A fitted model's guesses for known or invented materials (not simulated directly).

[ML-r2SCAN meta-GGA] amorphous SiO2/HfO2 with an oxide layer of 75% Na and 25% Pb (remark: a learned potential made the glass; this method failed a lab check; the HfO2 is largely crystalline): Vth change = -1.461 V